# Learned estimates of DFT results (not calculations)

Formula & Symmetry & System & Method & Remark & Result \\
\hline
MgAgCu2Al2 & Fmm2, orthorhombic & - & ML-r2SCAN meta-GGA & - & elastic shear modulus 51 GPa \\
Ag2CdSiSe3S & Cm & P on S's site, in the growth that favours it most & ML-r2SCAN+rVV10 with HSE06 band edges & further charges may be stable & midgap formation energy 0.8 eV \\
Cd2MgSe3 & Imm2, orthorhombic & samarium replacing cadmium, in the growth that favours it most & ML-r2SCAN+rVV10 with HSE06 band edges & further charges may be stable & midgap formation energy 0.7 eV \\
Sr2GaSiN & P2_1/m, monoclinic & - & ML-r2SCAN meta-GGA & - & static k value 22 \\